Estimates for ideal, clean interfaces

Calculations on P4/mbm Nb3Si2(110) on P63/mmc RhTe(10-11) with ML-estimated r2SCAN+rVV10 yield a work of separation W_sep of 3.65 J m⁻². With ML-estimated r2SCAN+rVV10, we obtain for CaP (10-10) [P-62m]/Rb2S (110) [Fm-3m] a work of separation W_sep of 1.06 J m⁻². Calculations on MoO2 (010) [P2_1/c]/Ti3Al (0001) [P6_3/mmc] with ML-estimated r2SCAN+rVV10 yield a work of separation W_sep of 4.25 J m⁻². Calculations on R32 Ni3S2(10-11) on Fm-3m HfN(100) with ML-estimated r2SCAN+rVV10 yield a work of separation W_sep of 2.15 J m⁻². Calculations on Pd (001) on a SiO2 (111) (α-cristobalite structure) substrate with ML-estimated r2SCAN+rVV10 (remark: this method failed a lab check: a work of adhesion's change between two substrates) yield a work of separation W_sep of 0.85 J m⁻². Calculations on R-3c NaNO3(0001) on Fm-3m SrCl2(111) with ML-estimated r2SCAN+rVV10 yield a work of separation W_sep of 0.4 J m⁻². With ML-estimated r2SCAN+rVV10, we obtain for YZn (110) [Pm-3m]/ZrGeO4 (001) [I4_1/a] (remark: this method failed a lab check: work of separation) a work of separation W_sep of 2.5 J m⁻². Calculations on ZrN (100) [Fm-3m]/VP (10-10) [P6_3/mmc] with ML-estimated r2SCAN+rVV10 yield a work of separation W_sep of 2.11 J m⁻². With ML-estimated r2SCAN+rVV10, we obtain for BaNb4O6 (001) [P4/mmm]/Ca4Bi2O (001) [I4/mmm] (remark: this method failed a lab check: work of separation) a work of separation W_sep of 0.95 J m⁻². Calculations on P-3m1 CaMg2Sb2(0001) on P-4m2 InGaP2(001) [zincblende (100)] with ML-estimated r2SCAN+rVV10 yield a work of separation W_sep of 1.08 J m⁻². With ML-estimated r2SCAN+rVV10, we obtain for P21/c MoO2(10-1) on F-43m ZnS(110) (remark: this method failed a lab check: work of separation) a work of separation W_sep of 0.33 J m⁻². Calculations on Ta2N (10-10) [P-31m]/CaTe (100) [Fm-3m] with ML-estimated r2SCAN+rVV10 (remark: this method failed a lab check: work of separation) yield a work of separation W_sep of 1.29 J m⁻². With ML-estimated r2SCAN+rVV10, we obtain for Cmcm VB(010) on P42/mnm CrO2(101) a work of separation W_sep of 3.98 J m⁻². With ML-estimated r2SCAN+rVV10, we obtain for Pd3Te2 (010) [Cmcm]/ScRh3 (111) [Pm-3m] a work of separation W_sep of 2.77 J m⁻². Calculations on Ti3AlC2 (0001) [P6_3/mmc]/Pd (111) [Fm-3m] with ML-estimated r2SCAN+rVV10 yield a work of separation W_sep of 5.57 J m⁻². Calculations on Ca (110) [Fm-3m]/MoO2 (010) [P2_1/c] with ML-estimated r2SCAN+rVV10 yield a work of separation W_sep of 2.57 J m⁻². With ML-estimated r2SCAN+rVV10, we obtain for Ni3Se2 (10-11) [R32]/PrN (100) [Fm-3m] (remark: this method failed a lab check: work of separation) a work of separation W_sep of 1.1 J m⁻². With ML-estimated r2SCAN+rVV10, we obtain for Tl (0001) on a ZrSi (111) (FeB type) substrate (remark: this method has passed no lab check, and failed one on pairs that react) a work of separation W_sep of 1.38 J m⁻². With ML-estimated r2SCAN+rVV10, we obtain for F-43m NiMnSb(100) on Fd-3m LaNi2(100) a work of separation W_sep of 2.99 J m⁻². Calculations on MgAu (110) [Pm-3m]/CuGaS2 (110) [I-42d] with ML-estimated r2SCAN+rVV10 (remark: this method failed a lab check: work of separation) yield a work of separation W_sep of 0.99 J m⁻². With ML-estimated r2SCAN+rVV10, we obtain for Fd-3m C(110) on R-3 ZnSnF6(01-12) a work of separation W_sep of 0.49 J m⁻². With ML-estimated r2SCAN+rVV10, we obtain for Pm-3m NbO(110) on Fm-3m LaSe(100) a work of separation W_sep of 1.17 J m⁻². With ML-estimated r2SCAN+rVV10, we obtain for Pm-3m LaSn3(100) on Fm-3m Co(100) a work of separation W_sep of 3.12 J m⁻². With ML-estimated r2SCAN+rVV10, we obtain for W2B (001) [I4/mcm]/AlP (100) [F-43m] (remark: this method failed a lab check: work of separation) a work of separation W_sep of 4.09 J m⁻².